- NaCrP₂S₇ in Pc: ML-HSE06 electronic permittivity 4.79
- K₂TlPaF₈ in I4̄m2: ML-r²SCAN electronic permittivity by r2SCAN 2.45
- CsScSnGe₃Se₆ in R3̄m: ML-r2SCAN and r2SCAN+rVV10 electronic permittivity 11.4
- CaICl in Pnma: ML-r2SCAN+rVV10 and HSE06 electronic permittivity 3.32
- TlNa2Pb3Mn3In3Se12 in I222: ML-r²SCAN electronic permittivity 8.5
- Dy2ScAlO6 in P21/c: ML-HSE06 electronic permittivity 3.93
- Ca₂BiSbO₆ in R3: ML-HSE06 electronic permittivity 4.18
- Ca₃ZnCr₄O₁₀ in Pca2₁: ML-HSE06 electronic permittivity 4.26